Machine-learning estimates, not calculations

crystal & symmetry & system & functional & result \\
\hline
rhombohedral LaAlO3 & - & Ca interstitial in charge state +2 & ML-predicted HSE06 & kinetic barrier to long-range diffusion 1.42 eV \\
diamond & - & O in interstitial configuration with charge 0 & ML-r2SCAN & rate-limiting migration barrier 3.29 eV \\
SiC & F-43m & Lu on the C site paired with a C vacancy carrying total charge -2, 3C & ML-predicted r2SCAN & migration energy 4.79 eV \\
ZrSiO4 & I41/amd & C migration by the interstitial mechanism, zircon-type, charge +2 & ML-r2SCAN & activation energy for migration 1.75 eV \\
TiC & Fm-3m & Zr migration by the vacancy mechanism, rock-salt, on C's site, paired with a vacancy of C & ML-estimated r2SCAN & hopping barrier for long-range diffusion 5.04 eV \\
YF3 & - & interstitial Co atoms carrying total charge +1, orthorhombic & ML-estimated HSE06 & migration barrier 1.33 eV \\
Ga2O3 & C2/m & vacancy-mediated phosphorus diffusion, β-phase, on O's site, paired with a vacancy of O, charge +1 & ML-predicted r2SCAN & migration barrier 2.49 eV \\
ZnTe & - & interstitial Si [0], zinc-blende & ML-predicted r2SCAN & hopping barrier for long-range diffusion 0.55 eV \\
HfSiO4 & - & +4 state of diffusing Fe interstitials, zircon-type & ML-estimated r2SCAN & energy barrier for diffusion (excluding formation) 0.88 eV \\
orthorhombic NiSi & - & Lu_Ni bound to a nearest-neighbour Ni vacancy & surrogate r2SCAN & migration barrier 2.44 eV \\
quartz-type GeO2 & - & 0 state of B on interstitial sites & ML-predicted r2SCAN & migration barrier 1.9 eV \\
InGaAs2 & P-4m2 & migration of interstitial Pt, ordered zinc-blende, charge 0 & ML-predicted r2SCAN & activation energy for migration 0.5 eV \\
CaF2 & - & interstitial Ga atom, q = +1, fluorite-type & ML-predicted HSE06 & migration barrier 1.07 eV \\
BAs & - & Cr on interstitial sites in charge state +3, zinc-blende & ML-r2SCAN & activation energy for migration 2.39 eV \\
Cu2O & Pn-3m & interstitial Sn atom with charge 0, cuprite & surrogate r2SCAN & energy barrier for diffusion (excluding formation) 0.47 eV \\
SnO & P4/nmm & vanadium migration by the interstitial mechanism, tetragonal, charge +2 & estimated DFT-r2SCAN & migration barrier 0.92 eV \\
CoSi2 & Fm-3m & F migration by the vacancy mechanism, fluorite-type, on Co's site, paired with a vacancy of Co & ML-r2SCAN & rate-limiting migration barrier 2.73 eV \\
ZnO & P63mc & interstitial H atoms, q = -1, wurtzite & ML-r2SCAN & migration barrier 1.04 eV \\
Y3Al5O12 & Ia-3d & bromine migration by the interstitial mechanism, garnet, charge -1 & estimated HSE06 & migration barrier 0.74 eV \\
Si3N4 & P63/m & Cd migration by the interstitial mechanism, β-phase, charge +2 & surrogate r2SCAN & energy barrier for diffusion (excluding formation) 0.05 eV \\
La2O3 & P-3m1 & Zr on interstitial sites in the +4 charge state, hexagonal & ML-predicted r2SCAN & rate-limiting migration barrier 1.74 eV \\
AlN & P63mc & 0 state of the interstitial Mn atom, wurtzite & surrogate r2SCAN & diffusion barrier 1.22 eV \\
Ge & - & Sr(Ge) diffusing via V(Ge) carrying total charge -2, diamond-cubic & ML-r2SCAN & migration barrier 2.04 eV \\
zinc-blende CdTe & - & interstitial B atom, q = 0 & estimated HSE06 & kinetic barrier to long-range diffusion 0.89 eV \\